README: all listed values are machine-learned estimates of what the stated method would give and should not be cited as calculations or measurements. Some random noise has been added.

The ML-estimated r2SCAN meta-GGA number for the work of separation (relaxed, with the impurity staying on whichever surface gives the lower energy) of Sb(0001) on tugarinovite-structured MoO2(010) with Cl at a coverage of 1.86 ML trapped beneath the film (remark: not checked against measurements) is 1.0 J/m^2.
What does ML-estimated r2SCAN+rVV10 give for the relaxed separation work of the Pt3Sn(111)/fluorite-structured CaF2(111) interface with an amount of F equivalent to 1/2 ML (remark: this method failed a lab check: a work of adhesion's change between two substrates)? 0.71 J/m^2.
For reference, the ML-estimated r2SCAN meta-GGA work of separation (relaxed separated slabs minus the joined interface, per unit area, with the impurity on its preferred side) for Y(0001) in contact with HfO2(210) (polar orthorhombic hafnia type) across an interface containing 1.10 ML of H (remark: not checked against measurements) is about 2.11 J/m^2.
The ML-estimated r2SCAN meta-GGA data give the separation energy per unit area (after relaxation, impurity kept on the side that minimizes the energy) for the Pd(111)-on-S-terminated 211 MAX-structured Ti2SC(0001) interface carrying Al at an areal density of 3.2 nm^-2 (remark: not checked against measurements) as 1.3 J/m^2.
What does ML-estimated r2SCAN+rVV10 give for the work of separation (relaxed, with the impurity staying on whichever surface gives the lower energy) of the Nb(110)/Ti-terminated Mn5Si3-structured Ti5Si3(0001) interface after the addition of 3.5e14 atoms/cm² of Mn (remark: this method has passed no lab check, and failed one on pairs that react)? 3.9 J/m^2.
Within the ML-estimated r2SCAN meta-GGA approximation, the work of separation (relaxed, with the impurity staying on whichever surface gives the lower energy) for the Rh(111)/X1 oxyorthosilicate-structured La2SiO5(100) stack with H at a coverage of 0.18 ML between the layers (remark: not checked against measurements) takes the value about 0.6 J/m^2.
With the ML-estimated r2SCAN+rVV10 functional, the work of adhesion (energy per area to part the interface into relaxed surfaces, leaving the impurity where the energy is lower) for the interface between Pb(111) and TaN(10-10) (tungsten carbide type) containing a sheet density of 1.4e15 Cr atoms per cm² (remark: this method has passed no lab check, and failed one on pairs that react) works out to 2.74 J/m^2.
In this work, the relaxed film-substrate work of separation for Sn(100) bonded to C40-structured TaSi2(10-11) with 9.9e14 Mn atoms per square centimetre in between (remark: this method has passed no lab check, and failed one on pairs that react) at the ML-estimated r2SCAN+rVV10 level is 2.6 J/m^2.
According to ML-estimated r2SCAN+rVV10, the relaxed interfacial work of separation for anti-CdI2-structured Ta2C(01-11) coated with Sr(111), with 2.11 ML of S at the boundary (remark: this method has passed no lab check, and failed one on pairs that react) equals 2.2 J/m^2.
Within the ML-estimated r2SCAN meta-GGA approximation, the relaxed film-substrate work of separation for TiN(001) in contact with CrB-structured VB(101) across an interface containing 0.19 ML of N (remark: not checked against measurements) takes the value 2.09 J/m^2.
We report the ML-estimated r2SCAN meta-GGA separation energy per unit area (after relaxation, impurity kept on the side that minimizes the energy) for Pb(111) bonded to Zr-terminated 211 MAX-structured Zr2SnC(0001) with 13.1 N atoms per square nanometre in between (remark: not checked against measurements) as about 0.9 J/m^2.
The value we adopt for the ML-estimated r2SCAN meta-GGA work of adhesion (energy per area to part the interface into relaxed surfaces, leaving the impurity where the energy is lower) of In(101) in contact with zircon-structured HfSiO4(101) across an interface containing Cl at a dose of 1.1e15 cm^-2 (remark: not checked against measurements) is 0.62 J/m^2.
The table lists the ML-estimated r2SCAN meta-GGA work of separation after relaxation for the Mo(110)/thortveitite-structured Y2Si2O7(110) stack with 8.8e14 atoms/cm² of N between the layers (remark: not checked against measurements) as 0.55 J/m^2.
The entry for Al(111) bonded to Ti-terminated aluminium diboride-structured TiB2(0001) with O at 5.4 atoms per nm² in between (remark: this method has passed no lab check, and failed one on pairs that react) records the ML-estimated r2SCAN+rVV10 relaxed work of separation (impurity left on the energetically preferred surface) as 2.4 J/m^2.
The ML-estimated r2SCAN meta-GGA result for the relaxed film-substrate work of separation of an interface holding O at 1.33 monolayer coverage between K(110) and Ta-terminated TaN(0001) (tungsten carbide type) (remark: not checked against measurements) is 0.9 J/m^2.
